Learned estimates of DFT results (not calculations)

Ir [Fm-3m], dilute As solute; ML-r2SCAN; heat of solution from its element 1.61 eV
Sn [I4$_1$/amd], dilute Co solute; ML-r2SCAN; heat of solution from its element 1.30 eV
bcc Mo, dilute Si solute; ML-r2SCAN; heat of solution from its element -0.54 eV
Al [Fm$\bar{3}$m], dilute Pd solute; ML-r2SCAN; heat of solution from its element -1.48 eV